We used a machine-learned model to estimate what the named method would give for every value below; these are not calculations or measurements. Some random noise has been added.

We consider the Pd_i defect at the buried interface of amorphous SrO-covered SiGe(001) (remark: an idealized interface; a learned potential made the glass), for which the ML-r2SCAN segregation energy per atom (most stable interface position minus a position inside the semiconductor) is -0.4 eV.
According to ML-r2SCAN+rVV10, the work of adhesion (energy per area to part the interface into relaxed surfaces, leaving the impurity where the energy is lower) for the Mo(110)/YF3(010) (β-YF3 structure) interface after the addition of 4.8e14 O atoms per square centimetre (remark: this method failed a lab check: a work of adhesion's change between two substrates) equals 0.8 J/m2.
The pair binding energy (neutral charge states, negative if unbound) that ML-HSE06 assigns to an interstitial Ta atom next to the Ti interstitial in germanium is 1.7 eV.
Question: For a substitutional Ga atom sitting between the NbIr film and the Si(110) surface (remark: an idealized interface), what is the segregation energy per dopant atom in ML-r2SCAN? Answer: -0.58 eV.
Evaluating the relaxed work of separation (cost per unit area of detaching the film, with the impurity on the more favourable face) for an interface holding B at an areal density of 1.8 nm^-2 between Pt(111) and YF3(010) (β-YF3 structure) (remark: this method failed a lab check: a work of adhesion's change between two substrates) with ML-r2SCAN+rVV10 gives about 0.6 J/m2.
For reference, the ML-r2SCAN segregation energy per atom (most stable interface position minus a position inside the semiconductor) for the N_i defect placed at the Gd5Si3-on-Si(111) interface (remark: an idealized interface) is -3.5 eV.
For the nearest-neighbour pair of the Mo monovacancy and a single Au atom replacing Mo in monolayer MoSe2, we find the ML-HSE06 binding energy (separated minus paired, all defects neutral) to be 1.0 eV.
We report the ML-HSE06 pairing energy (isolated neutral defects minus neutral pair, positive if bound) for an added C atom on top of the layer and one W atom adsorbed on the sheet in adjacent positions in the monolayer MoTe2 lattice as 0.4 eV.
The entry for La(001) on Hf-ended SrHfO3(101) (orthorhombic perovskite structure) with 2.3 atoms/nm² of Cl between them (remark: this method failed a lab check: a work of adhesion's change between two substrates) records the ML-r2SCAN+rVV10 relaxed separation work as about 1.65 J/m2.
ML-r2SCAN best-site segregation energy (interface minus semiconductor interior) for O at an interstitial site at an interface site in the amorphous Sc0.9Hf0.1O1.55/Si(001) stack (remark: an idealized interface; a learned potential made the glass): about -1.1 eV.
According to ML-HSE06, the binding energy (neutral pair relative to its separate neutral parts, positive if bound) for C at an interstitial site captured by a vacancy on the Sn sublattice in litharge-type SnO equals 1.7 eV.
For the work of separation (relaxed, with the impurity staying on whichever surface gives the lower energy) of Co(0001) on X2 oxyorthosilicate-type Y2SiO5(-111) with 7.9 atoms/nm² of B where the two meet (remark: this method failed a lab check: a work of adhesion's change between two substrates), ML-r2SCAN+rVV10 yields about 2.06 J/m².
We report the ML-r2SCAN segregation energy per atom (most stable interface position minus a position inside the semiconductor) for interstitial Cl at the junction of Ti2Cu3 and Si(110) (remark: an idealized interface) as about -3.39 eV.
The ML-r2SCAN value of the best-site segregation energy for Bi on the Ge sublattice at the interface of PdCu on Ge(001) (remark: an idealized interface) is -1.57 eV.
